Estimates for ideal, clean interfaces

CaAg(111) with a Pb(111) overlayer by ML-predicted r2SCAN+rVV10 -> ideal work of separation 1.3 J/m^2
CaTiO3(010) with a ZrRu(111) overlayer by ML-predicted r2SCAN+rVV10 (remark: this method failed a lab check: work of separation) -> ideal work of separation 2.4 J/m^2
La2TiO5(100) with a ScPt(110) overlayer by ML-predicted r2SCAN+rVV10 (remark: this method failed a lab check: work of separation) -> ideal work of separation 1.8 J/m^2
CaCN2(01-12) with a monoclinic MoO2(10-1) overlayer by ML-predicted r2SCAN+rVV10 (remark: this method failed a lab check: work of separation) -> ideal work of separation 0.8 J/m^2
In(001) with a W2C(111) overlayer by ML-predicted r2SCAN+rVV10 -> ideal work of separation 2.8 J/m^2
Hf(0001)/WB(110) interface by ML-predicted r2SCAN+rVV10 (remark: this method has passed no lab check, and failed one on pairs that react) -> ideal work of separation 4.8 J/m^2
WN(10-10) with a PtTe(0001) overlayer by ML-predicted r2SCAN+rVV10 -> ideal work of separation 0.6 J/m^2
hexagonal CdS(10-10) with a TaAs2(10-1) overlayer by ML-predicted r2SCAN+rVV10 (remark: this method failed a lab check: work of separation) -> ideal work of separation 0.6 J/m^2
TiSi2(010) (Cmcm) with a Nb(110) overlayer by ML-predicted r2SCAN+rVV10 -> ideal work of separation 4.5 J/m^2
YCrO3(100) with a TeO3(01-12) overlayer by ML-predicted r2SCAN+rVV10 -> ideal work of separation 2.7 J/m^2
P42/mnm CrO2(100) on Pm-3m MgAu(100) by ML-predicted r2SCAN+rVV10 -> ideal work of separation 2.8 J/m^2
I4/mcm CoSn2(101) on P63/mmc V2AlC(10-10) by ML-predicted r2SCAN+rVV10 -> ideal work of separation 1.9 J/m^2